| compound | symmetry | method | remark | result |
|---|---|---|---|---|
| Fe3Al (triiron aluminide) | Immm | ML-r2SCAN meta-GGA | - | Drude plasma energy ħΩ_p 5.58 eV |
| rhombohedral molybdenum disulfide (0001)/SrAgP(0001) junction | - | ML-r2SCAN+rVV10 with HSE06 band edges | - | hole barrier from the film into the substrate -1.18 eV |
| InAlAs (25% In)/In0.4375Al0.125Ga0.4375As heterostructure, (001) orientation, at the in-plane lattice constant of AlAs0.25P0.75 | - | ML-HSE06 with spin–orbit coupling | this method failed a lab check | hole barrier from the first layer into the second layer -0.41 eV |
| In0.625Ga0.375As0.9375P0.0625/In0.875Ga0.125As0.9375P0.0625 heterostructure, (001) orientation, at the in-plane lattice constant of InAs0.8125P0.1875 | - | ML-HSE06 with spin–orbit coupling | this method failed a lab check | hole barrier from the first layer into the second layer 0.09 eV |